Estimated by a model fitted to DFT

ML-estimated r2SCAN+rVV10 predicts that an Ag (001) coating on KCl (110) (remark: this method failed a lab check: a work of adhesion's change between two substrates) has a work of separation of 0.4 J/m2.

ML-estimated r2SCAN+rVV10 gives Ti₂N (110) [P4₂/mnm] grown on La₂O₃ (0001) [P3̄m1] (remark: this method failed a lab check: work of separation) a work of separation of 2.1 J/m2.

ML-estimated r2SCAN+rVV10 gives NdCd (110) [Pm3̄m] grown on NiF₂ (110) [P4₂/mnm] (remark: this method failed a lab check: work of separation) a work of separation of 1.4 J/m2.

ML-estimated r2SCAN+rVV10 predicts that LiBr (100) [Fm3̄m] grown on HgCdTe₂ (100) [P4̄m2] [zincblende (110)] has a work of separation of 0.2 J/m2.

ML-estimated r2SCAN+rVV10 predicts that MoO₂ (100) [P2₁/c] grown on Sr₄P₂O (101) [I4/mmm] (remark: this method failed a lab check: work of separation) has a work of separation of 1.4 J/m2.

ML-estimated r2SCAN+rVV10 gives NiS (022̄1) [R3m] grown on ZrRh₃ (110) [Pm3̄m] a work of separation of 3.1 J/m2.

ML-estimated r2SCAN+rVV10 gives KMgH₃ (110) [Pm3̄m] grown on VFeSb (110) [F4̄3m] a work of separation of 2 J/m2.

ML-estimated r2SCAN+rVV10 gives Mo₂GaC (0001) [P6₃/mmc] grown on AlN (101̄0) [P6₃mc] (remark: this method failed a lab check: work of separation) a work of separation of 2.8 J/m2.

ML-estimated r2SCAN+rVV10 gives TaN (112̄0) [P6̄2m] grown on Ca₂AsI (101̄4) [R3̄m] (remark: this method failed a lab check: work of separation) a work of separation of 1 J/m2.

ML-estimated r2SCAN+rVV10 predicts that a Rh (001) coating on Sn-ended CaSnO₃ (010) (remark: this method failed a lab check: a work of adhesion's change between two substrates) has a work of separation of 2.4 J/m2.

ML-estimated r2SCAN+rVV10 gives CuMnAs (001) [P4/nmm] grown on SrHfO₃ (101) [Pnma] (remark: this method failed a lab check: work of separation) a work of separation of 1.4 J/m2.

ML-estimated r2SCAN+rVV10 gives a Zr (0001) coating on Nb₂O₅ (111) (remark: this method failed a lab check: a work of adhesion's change between two substrates) a work of separation of 3.6 J/m2.

ML-estimated r2SCAN+rVV10 gives NbAs₂ (201̄) [C2/m] grown on Ti₉Se₂ (010) [Pbam] a work of separation of 2.4 J/m2.

ML-estimated r2SCAN+rVV10 gives Y₄C₅ (110) [Pbam] grown on Nb₃B₄ (001) [Immm] a work of separation of 2.9 J/m2.

ML-estimated r2SCAN+rVV10 predicts that Ca₂PI (101̄4) [R3̄m] grown on KHgF₃ (110) [Pm3̄m] has a work of separation of 1.5 J/m2.

ML-estimated r2SCAN+rVV10 gives a Cd (0001) coating on LaGaO₃ (120) (remark: this method failed a lab check: a work of adhesion's change between two substrates) a work of separation of 0.6 J/m2.

ML-estimated r2SCAN+rVV10 predicts that GaN (110) [F4̄3m] grown on RbCaF₃ (100) [Pm3̄m] has a work of separation of 1.1 J/m2.

ML-estimated r2SCAN+rVV10 predicts that TaSe₃ (102̄) [P2₁/m] grown on FeNi₃ (110) [Pm3̄m] has a work of separation of 2.3 J/m2.

ML-estimated r2SCAN+rVV10 gives Nb₂B₃ (010) [Cmcm] grown on Pr₂O₃ (110) [Ia3̄] (remark: this method failed a lab check: work of separation) a work of separation of 1.9 J/m2.

ML-estimated r2SCAN+rVV10 predicts that CuAu₃ (110) [Pm3̄m] grown on CaF₂ (110) [Fm3̄m] (remark: this method failed a lab check: work of separation) has a work of separation of 0.7 J/m2.

ML-estimated r2SCAN+rVV10 gives YAg (110) [Pm3̄m] grown on BiVO₄ (010) [Pbcn] (remark: this method failed a lab check: work of separation) a work of separation of 2.3 J/m2.

ML-estimated r2SCAN+rVV10 predicts that TiAl(101) on PbF2(111) (fluorite structure) (remark: this method failed a lab check: a work of adhesion's change between two substrates) has a work of separation of 1.3 J/m2.

ML-estimated r2SCAN+rVV10 gives Pd₂Si (0001) [P6̄2m] grown on PtIn₂ (110) [Fm3̄m] a work of separation of 2.4 J/m2.

ML-estimated r2SCAN+rVV10 gives TiSi (001) [Pnma] grown on Cs₂S (101) [Pnma] (remark: this method failed a lab check: work of separation) a work of separation of 0.9 J/m2.